Mg8OsPd2 (C2/m) by ML-DFT (r2SCAN) => plasma frequency along the direction where it is lowest 3.79 eV
TaMn2Mo5 (I4/mmm) by ML-DFT (r2SCAN) => plasma frequency along the direction where it is lowest 3.68 eV
YPd2Ge2Ag (P-3) by ML-DFT (r2SCAN) => plasma frequency along the direction where it is lowest 4.22 eV
Sc5CoCu2 (Pbam) by ML-DFT (r2SCAN) => plasma frequency along the direction where it is lowest 1.69 eV